ML-DD-RSH-CAM predicts that V_O in strontium yttrium oxide (Sr9Y2O12) (Cmmm) (remark: further charges may be stable) has a (+1/0) level relative to the valence band maximum of 5.1 eV.